Predictions of a model fitted to DFT for possibly hypothetical materials (not first-principles results)

Na7O6P(1 0 0) slab (No. 33)
functional: ML-DFT-r2SCAN
ionization energy: 2.94 eV

BaO8P2Se (No. 70)
functional: ML-r2SCAN+U and HSE06
static dielectric constant: 10.1

Bi2Hf5Pt (No. 140)
functional: ML-r2SCAN+rVV10
bulk modulus: 125 GPa

Ge6MoNb3O18 (No. 90)
functional: ML-PBEsol+U
electronic permittivity: 4.89

CCa2P3V10 (No. 147)
functional: ML-DFT-r2SCAN
plasma frequency: 2.13 eV

a-La0.8Ti0.2O1.6 gate dielectric on monolayer molybdenum disulfide
functional: ML-r2SCAN with hybrid band edges
remark: a learned potential made the glass; this method failed a lab check
electron barrier: 3.63 eV

Ti4V7WO28 (P1)
functional: ML-HSEsol
formation energy: -2.65 eV/atom

HgGe6S8 (Cm)
functional: ML-r2SCAN+rVV10
mean linear thermal expansion at 300 K: 13.1 ppm/K

rhodium(111) in contact with dimolybdenum carbide (110)
functional: ML-r2SCAN+rVV10
remark: this method failed a lab check
work of separation: 4.69 J/m²

BiMo3 (No. 223)
functional: ML-DFT-r2SCAN
formation energy: 0.26 eV/atom

Sc6NiBi5TeSe (C2/m)
functional: ML-DFT-r2SCAN
bulk modulus: 65 GPa

non-crystalline Ge17Se44Si39
functional: ML-r2SCAN+rVV10
remark: a learned potential made the glass
density: 3.63 g/cm³